Surrogate-model predictions

β-Si3N4, P-on-Si substitution with the Sn-on-Si substitution as its nearest neighbour by ML-estimated HSE06 → binding energy for all-neutral constituents 0.45 eV
cassiterite (SnO2), Cl_i-F_i pair by ML-predicted HSE06 → binding energy evaluated at mid-gap 0.92 eV
monoclinic ZrO2, C on Zr's site next to Te on O's site by ML-HSE06 → defect-pair binding energy for C_Zr(0) + Te_O(+4) → C_Zr–Te_O(+4) 3.61 eV
2H-AlN, tellurium replacing a nitrogen atom next to a Ni_i interstitial by ML-predicted HSE06 → binding energy (positive if they attract) (Fermi level at the valence band's top) -1.43 eV
h-BN (P63/mmc), Ti-on-B substitution in the first coordination shell of C at a site normally held by B by ML-estimated HSE06 → defect-pair binding energy for C_B(+1) + Ti_B(+1) → C_B–Ti_B(+2) -0.61 eV
α-quartz SiO2 (P3221), single Zr atom replacing Si with the N interstitial as its nearest neighbour by ML-estimated HSE06 → binding energy of the neutral pair 0.42 eV
wurtzite GaN, B at a site normally held by Ga immediately neighbouring one La atom in place of a host Ga atom by ML-HSE06 → charge-conserving binding energy for B_Ga(0) + La_Ga(+1) → B_Ga–La_Ga(+1) 0.91 eV
HfZrO4 (Pc), C_O substitution next to substitutional Cu on the Hf sublattice, an ordered alloy by estimated HSE06 → binding energy (positive if they attract) (C_O(+6) + Cu_Hf(-1) → C_O–Cu_Hf(+5)) 3.12 eV
monoclinic HfO2 (P21/c), first-neighbour pair formed by the Cu_i defect and the Nb-on-Hf substitution by ML-predicted HSE06 → binding energy evaluated at the conduction band's bottom 0.2 eV
zinc-blende GaP (F-43m), La on Ga's site next to interstitial Cl by surrogate HSE06 → binding energy (positive if they attract) (Fermi level at the conduction band's bottom) 0.41 eV
zinc-blende AlAs, nearest-neighbor pair of a Li_Al substitution and Ba on the Al site by estimated HSE06 → binding energy with pair and constituents neutral 1.01 eV
C (Fd-3m), F interstitial directly beside one N atom in an interstitial position by ML-HSE06 → binding energy (positive if they attract) (F_i(-1) + N_i(0) → F_i–N_i(-1)) 1.11 eV
silicon, H_i-Ni_i pair by ML-estimated HSE06 → pair binding energy at total charge +1 0.26 eV
monoclinic Ga2O3, vacant Ga site with B on the Ga sublattice as its nearest neighbour by ML-HSE06 → binding energy for B_Ga(0) + v_Ga(+1) → B_Ga–v_Ga(+1) 0.17 eV
InGaZnO4 (P2/m), substitutional Ga on the Zn site adjacent to the Be-on-In substitution, an ordered alloy by estimated HSE06 → fixed-charge binding energy (q = 0) 0.45 eV
4H-SiC, Li_Si-C_i complex by ML-estimated HSE06 → binding energy for all-neutral constituents 4.9 eV
α-Al2O3, substitutional Se on the O sublattice beside a La atom occupying an Al site by ML-estimated HSE06 → binding energy with the Fermi level at mid-gap 0.36 eV
zircon-type HfSiO4, substitutional Y on the Hf sublattice paired with a missing Hf atom by ML-estimated HSE06 → pair binding energy at total charge -1 0.14 eV
anatase (TiO2), first-neighbour pair formed by the Fe_i defect and F substituting for O by estimated HSE06 → E_B (neutral) -0.15 eV
alpha-quartz GeO2 (P3121), Sr_Ge substitutional defect with the La-on-Ge substitution as its nearest neighbour by ML-predicted HSE06 → binding energy of the neutral pair -0.16 eV
zinc-blende GaSb (F-43m), extra Li atom between lattice sites immediately neighbouring substitutional Si on the Sb site by estimated HSE06 → binding energy for E_F pinned at the conduction band's bottom 0.26 eV
CaF2 (Fm-3m), Re in place of one Ca atom beside substitutional La on the Ca sublattice by ML-estimated HSE06 → binding energy with the Fermi level at mid-gap -0.14 eV
zinc-blende BAs, single H interstitial and a single Mn interstitial on neighbouring sites by surrogate HSE06 → stabilization energy of the pair in H_i(-1) + Mn_i(+1) → H_i–Mn_i(0) 1.67 eV
bixbyite In2O3, S_O-V_In pair by estimated HSE06 → E_B (neutral) 3.33 eV